Provenance: each value below was estimated by a machine-learned model emulating the named method, and none was calculated or measured. Some random noise has been added.

The value we adopt for the estimated HSE06 hybrid DFT complex binding energy (positive = bound) for neutral pair from neutral constituents of an O(i)-Co(Ga) pair in GaN is 1.2 eV.
Evaluating the separation energy per unit area (after relaxation, impurity kept on the side that minimizes the energy) for Rh(111) on PtCoO2(11-20) (delafossite type) with Cl at 0.44 monolayer coverage where the two meet (remark: this method has passed no lab check, and failed one on pairs that react) with estimated r2SCAN+rVV10 gives 1.1 J/m².
According to estimated HSE06 hybrid DFT, the binding energy E$_{b}$ for neutral pair from neutral constituents (> 0 is attractive) for the (Pt$_{\mathrm{Si}}$–Se$_{\mathrm{Ge}}$) defect complex in zinc-blende SiGe (F-43m, chemically ordered alloy) equals 2.3 eV.
For a vacant Si site paired with substitutional Ru on the Si site in zinc-blende SiGe (compositionally ordered alloy), the binding energy E_b for neutral pair from neutral constituents (isolated defects minus complex) expected from estimated HSE06 hybrid DFT is about 0.7 eV.
Turning to the Li(110)/Ta2C(0001) (anti-CdI2 type) stack with 6.5e14 atoms/cm² of Cl between the layers (remark: not checked against measurements), the estimated r2SCAN meta-GGA film-substrate work of separation (including relaxation, with the impurity remaining on the surface where it is more stable) amounts to about 0.7 J/m².
Method: estimated HSE06 hybrid DFT; property: association energy for neutral defects (positive if bound); structure: Ge on In's site next to interstitial Pd in CuAu-I ordered InGaAs2 (P-4m2, an ordered alloy); value: 0.22 eV.
We report the estimated r2SCAN+rVV10 relaxed separation work for Sb(0001) on W2B(101) (CuAl2 type) with 6.9 atoms/nm² of N where the two meet (remark: this method has passed no lab check, and failed one on pairs that react) as 0.5 J/m².
The value we adopt for the estimated r2SCAN meta-GGA dopant segregation energy (best interface site relative to the semiconductor interior, negative if the interface is preferred) of the Cr interstitial placed at the Mo-on-SiGe(110) interface (remark: an idealized interface) is -2.7 eV.
Density functional theory with estimated r2SCAN meta-GGA puts the energy of segregation (dopant at the optimal interface site minus dopant in the semiconductor) for an interstitial S atom at the boundary between Si(110) and a film of ZrSi (FeB type) (remark: an idealized interface) at -1.5 eV.
In this work, the binding energy (neutral defects, positive = bound) for Ag on Si's site next to interstitial F in diamond cubic Si (Fd-3m) at the estimated HSE06 hybrid DFT level is about 1.4 eV.
If estimated HSE06 hybrid DFT is used for a defect pair of an interstitial Cl atom and an interstitial C atom in zinc oxide (ZnO), the resulting pair binding energy (neutral pair from neutral constituents, positive if bound) is 3.9 eV.
Q: What is the estimated r2SCAN meta-GGA interfacial segregation energy for the Mn_i defect at the interface between LaSi (FeB type) and Ge(001) (remark: an idealized interface)? A: -1.92 eV.
Modelling Ni(111) deposited over 6.2 O atoms per square nanometre on ZrO2(001) (baddeleyite structure) (remark: this method failed a lab check: a work of adhesion's change between two substrates) with estimated r2SCAN+rVV10, one finds that the relaxed separation work is 1.5 J/m².
For the Sr(111)/TiAl-terminated Ti3AlC(001) (antiperovskite type) stack with S at 2/3 monolayer coverage between the layers (remark: this method has passed no lab check, and failed one on pairs that react), the relaxed work of adhesion expected from estimated r2SCAN+rVV10 is 1.08 J/m².
Note on a complex of Al at an interstitial site and a Ca substitutional in α-Ge: pairing energy for neutral pair from neutral constituents (> 0 is attractive) with estimated HSE06 hybrid DFT is about 2.1 eV.
If estimated HSE06 hybrid DFT is used for a complex of As replacing La and vanadium replacing La in rhombohedral perovskite LaAlO3, the resulting pair binding energy (positive if bound) for neutral pair from neutral constituents is about 0.8 eV.
